Neural-network predictions for materials that may not exist (not first-principles results):

Lu2TePo (space group P6_3/mmc, #194) by ML-r²SCAN => interband ε2 (0.5 eV) 41
Pd2MgBa2 (space group C2/c, #15) by ML-r²SCAN => interband ε2 (0.5 eV) 55
Cu9Mn3Pr2As7 (space group P-6, #174) by ML-r²SCAN => interband ε2 (0.5 eV) 11
AlPdIrTi (space group I-4m2, #119) by ML-r²SCAN => interband ε2 (0.5 eV) 43
Rh4Ba3Ge4 (space group I-43m, #217) by ML-r²SCAN => interband ε2 (0.5 eV) 58
Ga2SiPAu4 (space group P6_3mc, #186) by ML-r²SCAN => interband ε2 (0.5 eV) 54
NbMnGaSn (space group F-43m) by ML-r²SCAN => interband ε2 (0.5 eV) 36
Rh3YSi2 (space group Imma, #74) by ML-r²SCAN => interband ε2 (0.5 eV) 38